Rough figures, taken from calculations and perturbed at random.

The E_b (neutral defects, positive means attraction) that approximate hybrid DFT (HSE06) assigns to P at a substitutional site neighboring P at a substitutional site in cubic diamond (C) (remark: P_C–P_C(0) has rearranged away from the named sites; the host may rearrange around P_C–P_C(0)) is about 1.62 eV.
Density functional theory with approximate hybrid DFT (HSE06) puts the E_b (neutral defects, positive means attraction) for a H interstitial neighboring a H interstitial in zircon-type HfSiO4 at about 4.01 eV.
For reference, the approximate hybrid DFT (HSE06) E_b (neutral defects, positive means attraction) for Pt at a substitutional site neighboring Sb at a substitutional site in diamond cubic Si is 0.53 eV.
For substitutional Ga on the Al site neighboring substitutional Ti on the Al site in alpha-Al2O3, the approximate hybrid DFT (HSE06) E_b (neutral defects, positive means attraction) is about 0.2 eV.
The approximate hybrid DFT (HSE06) value of the E_b (neutral defects, positive means attraction) for substitutional Ag on the Zn site neighboring substitutional In on the Zn site in wurtzite ZnO is 1.86 eV.
Result for substitutional O on the N site neighboring substitutional Y on the Al site in wurtzite AlN, approximate hybrid DFT (HSE06) level, E_b (neutral defects, positive means attraction): about 1.1 eV.
For C on S's site next to P on S's site in 2H-MoS2 (P63/mmc), the approximate hybrid DFT (HSE06) E_b (neutral defects, positive means attraction) is about 0.98 eV.
Note on a H interstitial neighboring a native O interstitial in C-type Y2O3: E_b (neutral defects, positive means attraction) with approximate hybrid DFT (HSE06) is 2.91 eV.
We consider substitutional B on the Si site neighboring Si on the Hf site in HfSiO4 (I41/amd, tetragonal), for which the approximate hybrid DFT (HSE06) E_b (neutral defects, positive means attraction) is about 1.46 eV.
Approximate hybrid DFT (HSE06) | substitutional In on the Ga site neighboring substitutional Se on the As site in zinc blende GaAs (F-43m, cubic) | E_b (neutral defects, positive means attraction) | 0.3 eV
Note that the approximate hybrid DFT (HSE06) E_b (neutral defects, positive means attraction) for substitutional Ge on the Al site neighboring substitutional S on the N site in wurtzite AlN (P63mc, hexagonal) is 2.31 eV.
The approximate hybrid DFT (HSE06) data give the E_b (neutral defects, positive means attraction) for Ga on Al's site next to a vacancy of N in wurtzite AlN (P63mc) as 0.85 eV.
Approximate hybrid DFT (HSE06) E_b (neutral defects, positive means attraction) for C on O's site next to Mg on Zr's site in monoclinic ZrO2 (P21/c): about 5.3 eV.
For a system consisting of F on O's site next to a vacancy of Al in rhombohedral LaAlO3 (R-3c) (remark: the host may rearrange around F_O–v_Al(0)), the approximate hybrid DFT (HSE06) E_b (neutral defects, positive means attraction) is about 5.11 eV.
In approximate hybrid DFT (HSE06), the E_b (neutral defects, positive means attraction) associated with a Sr monovacancy neighboring a H interstitial in tetragonal TiSrO3 (remark: sensitive to the host's soft mode; the perfect host can distort, which the reference lacks; the host may rearrange around v_Sr(0)) is about 3.3 eV.
